Estimated by a model fitted to DFT

o-HfO2 (Pca2_1, No. 29), W_Hf-Ta_Hf by estimated HSE06 (remark: shallow levels aren't counted) => transition level ε(-3/-4) measured from the VBM 5.45 eV